Estimates, from a fitted model

For each compound: ML-estimated highest phonon frequency ω_max [cm⁻¹]; ML-estimated Young modulus [GPa]
BaLi2Te3As2O15: 909 90
Rh0.8H2C5I0.2: 3530 30
Ta4Ni2WO15: 926 240
MnVF7 (space group P2_1/m): 734 35
MnPSe1.23S1.77: 577 45